Output of a DFT surrogate for known or invented materials (not simulated directly).

With ML-r²SCAN with HSE06 band edges, we obtain for TiH2 in contact with 6H-SiC(000-1) (remark: this method failed a lab check) an n-type barrier height of 0.39 eV.

Calculations on Zr3Ga2 on Ge(110) with ML-r²SCAN with HSE06 band edges (remark: this method failed a lab check) yield an n-type barrier height of 0.52 eV.

With ML-r²SCAN with HSE06 band edges, we obtain for Hf2Si in contact with Ge(001) (remark: this method failed a lab check) an n-type barrier height of 0.49 eV.

With ML-r²SCAN with HSE06 band edges, we obtain for LaPt2 in contact with AlGaSb2(001) (remark: this method failed a lab check) an n-type barrier height of 0.27 eV.

With ML-r²SCAN with HSE06 band edges, we obtain for TiOs in contact with 4H-SiC(000-1) (remark: this method failed a lab check) an n-type barrier height of 1.71 eV.

With ML-r²SCAN with HSE06 band edges, we obtain for ScAg in contact with InAlAs2(001) (remark: this method failed a lab check) an n-type barrier height of 0.25 eV.

With ML-r²SCAN with HSE06 band edges, we obtain for TaAl3 in contact with CdS(000-1) (remark: this method failed a lab check) an n-type barrier height of 0.07 eV.

Calculations on Ti2In5 in contact with 3C-SiC(110) with ML-r²SCAN with HSE06 band edges (remark: this method failed a lab check) yield an n-type barrier height of 0.52 eV.

Calculations on TiPt8 in contact with β-Ga2O3(-201) with ML-r²SCAN with HSE06 band edges (remark: this method failed a lab check) yield an n-type barrier height of 0.45 eV.

With ML-r²SCAN with HSE06 band edges, we obtain for YGa on GaSb(001) (remark: this method failed a lab check) an n-type barrier height of 0.23 eV.

With ML-r²SCAN with HSE06 band edges, we obtain for Ta2B in contact with InAlAs2(001) (remark: this method failed a lab check) an n-type barrier height of 0.58 eV.

Calculations on CrSi on N-terminated diamond(110) with ML-r²SCAN with HSE06 band edges (remark: this method failed a lab check) yield an n-type barrier height of 2.56 eV.

Calculations on Nb5Te4 in contact with Si(001) with ML-r²SCAN with HSE06 band edges (remark: this method failed a lab check) yield an n-type barrier height of 0.44 eV.

Calculations on HfC on AlN(10-10) with ML-r²SCAN with HSE06 band edges (remark: this method failed a lab check) yield an n-type barrier height of 2.59 eV.

With ML-r²SCAN with HSE06 band edges, we obtain for Fe3Si in contact with 4H-SiC(0001) (remark: this method failed a lab check) an n-type barrier height of 1.17 eV.

Calculations on La2Ni3 in contact with 4H-SiC(0001) with ML-r²SCAN with HSE06 band edges (remark: this method failed a lab check) yield an n-type barrier height of 1.20 eV.